Estimates, from a fitted model

Columns: ML-estimated highest Γ-point phonon frequency [cm^-1]; ML-estimated room-temperature thermal conductivity [W/(cm K)]
rubidium silver bismuth chloride (Rb$_{2}$AgBiCl$_{6}$): 276 0.0043
CuV$_{6}$Sb$_{5}$S$_{17}$: 398 0.011
InGa2Rh: 265 0.09
Cs$_{2}$Ge$_{3}$: 264 0.008
NaFeMo$_{2}$B$_{0.2}$O$_{7.8}$: 1025 0.018
SnAlSe$_{3}$: 391 0.012
VH$_{9}$Ni$_{2}$In$_{4}$O$_{15}$: 2305 0.025
YbPrCoAsO7: 841 0.030